Predictions of a model fitted to DFT for possibly hypothetical materials:

a-Ge0.14Si0.07Te0.79 was studied in an ML model of a learned potential, where its density (d) equals 5.19 g/cm3.
a-SiAlOxNy (Si:Al = 86:14, O:N = 77:23) was studied in an ML model of a learned potential, where its density (d) equals 2.51 g/cm3.
a-SiTiOxNy (Si:Ti = 55:45, O:N = 63:37) was studied in an ML model of a learned potential, where its density (d) equals 3.33 g/cm3.
a-LaSiYOxNy (La:Si:Y = 41:38:21, O:N = 94:6) was studied in an ML model of a learned potential, where its density (d) equals 4.86 g/cm3.
Within an ML model of a learned potential, a-Ga0.08Ge0.11Se0.81 is found to have a density (d) of 4.15 g/cm3.
amorphous Ge51Sb9Se40 was studied in an ML model of a learned potential, where its density (d) equals 4.83 g/cm3.
amorphous Si43Al41Y16 oxide was studied in an ML model of a learned potential, where its density (d) equals 2.96 g/cm3.
Within an ML model of a learned potential, a-As0.26Sb0.06Te0.68 is found to have a density (d) of 5.66 g/cm3.
Within an ML model of a learned potential, a-Al0.57Si0.28Y0.15O1.64 is found to have a density (d) of 3.09 g/cm3.
a-Ge0.02As0.24Te0.1Se0.64 was studied in an ML model of a learned potential, where its density (d) equals 4.39 g/cm3.
Within an ML model of a learned potential, a-As0.44S0.56 is found to have a density (d) of 3.06 g/cm3.
Within an ML model of a learned potential, a-Si0.69Al0.2Sc0.11O1.845 is found to have a density (d) of 2.40 g/cm3.
Within an ML model of a learned potential, a-Ge0.25Si0.12Te0.63 is found to have a density (d) of 4.91 g/cm3.
a-La0.43Al0.34Ta0.23O1.73 was studied in an ML model of a learned potential, where its density (d) equals 5.90 g/cm3.
amorphous Mg80Si14Al6 oxide was studied in an ML model of a learned potential, where its density (d) equals 2.88 g/cm3.
a-ScSiMgTiOxNy (Sc:Si:Mg:Ti = 46:22:19:13, O:N = 75:25) was studied in an ML model of a learned potential, where its density (d) equals 3.51 g/cm3.
a-Ge0.39Sb0.2Te0.41 was studied in an ML model of a learned potential, where its density (d) equals 5.59 g/cm3.
Within an ML model of a learned potential, amorphous Ti74S18Al8 oxide is found to have a density (d) of 3.83 g/cm3.
Within an ML model of a learned potential, a-SiScOxNy (Si:Sc = 80:20, O:N = 91:9) is found to have a density (d) of 2.53 g/cm3.
a-Ge0.36Si0.12Te0.17S0.35 was studied in an ML model of a learned potential, where its density (d) equals 3.62 g/cm3.
amorphous Al51Sb49 oxynitride with 15% N was studied in an ML model of a learned potential, where its density (d) equals 4.30 g/cm3.
a-AlSiOxNy (Al:Si = 53:47, O:N = 66:34) was studied in an ML model of a learned potential, where its density (d) equals 2.81 g/cm3.
amorphous Si63La27Sc10 oxynitride with 40% N was studied in an ML model of a learned potential, where its density (d) equals 4.05 g/cm3.
Within an ML model of a learned potential, a-Si0.06As0.32Se0.62 is found to have a density (d) of 4.01 g/cm3.